crystal	symmetry	system	theory	remark	result
Hf₃Ta₂C₅ (hafnium tantalum carbide)	No. 166	-	ML-r²SCAN	-	bulk modulus B 286 GPa
InBi on a c-BN(110) substrate	-	-	ML-r²SCAN with HSE06 band edges	this method failed a lab check	n-SBH 2.26 eV
In₀.₈₁₂₅Al₀.₁₈₇₅P/In₀.₁₈₇₅Ga₀.₈₁₂₅P₀.₂₅Sb₀.₇₅ interface grown on InP(110)	-	-	ML-HSE06 + SOC	this method failed a lab check	conduction band offset of In₀.₁₈₇₅Ga₀.₈₁₂₅P₀.₂₅Sb₀.₇₅ with respect to In₀.₈₁₂₅Al₀.₁₈₇₅P 0.17 eV
SiPOxNy glass (Si:P = 69:31, O:N = 88:12)	-	-	ML-r²SCAN	a learned potential made the glass	DC dielectric constant 4.42
Ag₂ReI₆ (silver rhenium iodide)	No. 147	-	ML-r²SCAN+rVV10	-	shear elastic modulus 8.0 GPa
MgCuH₁₆IrOs	No. 12	-	ML-r²SCAN	-	bulk modulus B 26.8 GPa
Ag4Zn	P213	-	ML-r²SCAN	-	estimated electronic band gap 0.00 eV
Sr3PuZn6O12	Cmc21	-	ML-r²SCAN	-	effective mass (holes) 8.1 mₑ
bilayer HfI4	-	-	ML-r²SCAN+rVV10	this method failed a lab check	energy per unit area required to separate the layers 0.206 J/m2
Mn₆ZnGe₆ (manganese zinc germanide)	No. 191	-	ML-r²SCAN	-	unscreened plasma frequency 3.05 eV
In0.25Ga0.75As0.6875Sb0.3125/GaP0.625Sb0.375 on Ge(001)	-	-	ML-HSE06 + SOC	this method failed a lab check	conduction band offset of GaP₀.₆₂₅Sb₀.₃₇₅ with respect to In₀.₂₅Ga₀.₇₅As₀.₆₈₇₅Sb₀.₃₁₂₅ 0.45 eV
Sr₅TeSe₄	No. 87	absolute temperature 300 K	ML-r²SCAN+rVV10	-	isotopically pure κph 8.0 W m⁻¹ K⁻¹
ZnCd3Ni3GeS8	P1	at 300 K	ML-r²SCAN+rVV10	-	isotopically pure κph 2.35 W m⁻¹ K⁻¹
K₄Fe₂O₅ (potassium iron oxide)	No. 26	(010)-oriented surface, from the bulk band edges	ML-r²SCAN+U	-	E_vac − E_VBM 3.28 eV
SrHfO₃/LaSc₀.₇₅Y₀.₂₅O₃ interface grown on SrTiO₃(001)	-	-	an ML model of a dielectric-dependent hybrid + SOC	this method failed a lab check	valence band offset of SrHfO₃ with respect to LaSc₀.₇₅Y₀.₂₅O₃ -0.54 eV
LiVO₃ (lithium vanadium oxide)	No. 15	(112̄)-oriented surface, from the bulk band edges	ML-r²SCAN	-	E_vac − E_VBM 8.73 eV
C	No. 194	dilute Al dopant	ML-r²SCAN+rVV10	-	heat of solution ΔH_sol from the pure element 6.03 eV
amorphous ZrO₂ with a crystalline Pd₃Mo metal gate, interfacial oxygen 4.5 nm⁻²	-	-	ML-r²SCAN	a learned potential made the glass; this method failed a lab check	gate electrode EWF 5.01 eV
ScCu₂Ga on a GaN(101̄0) substrate	-	-	ML-r²SCAN with HSE06 band edges	this method failed a lab check	n-SBH 0.75 eV
intermetallic MgHf₃Ti₄	No. 123	-	ML-r²SCAN	-	shear elastic modulus 45.9 GPa
Ca₃HfW₄C₆ (calcium hafnium tungsten carbide)	No. 5	-	ML-r²SCAN	-	bulk modulus B 152 GPa
Si₀.₇₆Al₀.₀₉Zn₀.₀₉La₀.₀₆O₁.₈₃₅ glass	-	-	ML-r²SCAN+rVV10	a learned potential made the glass	volumetric mass density 2.73 g cm⁻³
intermetallic CsSn₆IrAu₂	No. 71	-	ML-r²SCAN	-	enthalpy of formation -0.19 eV per atom
GeSc₂Br₂	No. 164	(112̄3)-oriented surface	ML-r²SCAN+rVV10	-	E_surf 0.41 J/m2
GdB₆ on an AlGaN₂(101̄0) substrate	-	-	ML-r²SCAN with HSE06 band edges	this method failed a lab check; 4f levels left out	n-SBH 1.45 eV
Na₄CrSbO₆	No. 174	-	ML-r²SCAN+U	-	estimated electronic band gap 2.71 eV
BaScBS₄	No. 11	-	ML-r²SCANh	without LO-TO splitting	highest phonon wavenumber at q = 0 (without LO–TO splitting) 635 1/cm
LaTaZrSiOxNy glass (La:Ta:Zr:Si = 58:24:12:6, O:N = 52:48)	-	-	ML-r²SCAN+rVV10	a learned potential made the glass	Young's modulus 91 GPa
YSc₇Ta₈Pt₈O₄₀	No. 1	-	ML-r²SCAN+U	-	enthalpy of formation -2.74 eV per atom
Sr₃W₂O₉ (strontium tungsten oxide)	No. 167	(101̄1)-oriented surface, from the bulk band edges	ML-r²SCAN	-	E_vac − E_VBM 6.99 eV
NaInO2	Cmce	(010) surface	ML-r²SCAN	-	E_vac − E_VBM 4.54 eV
Hf₀.₂₇Ta₀.₂₆La₀.₂₄Al₀.₂₃O₁.₈₉₅ glass	-	-	ML-r²SCAN+rVV10	a learned potential made the glass	volumetric mass density 7.12 g cm⁻³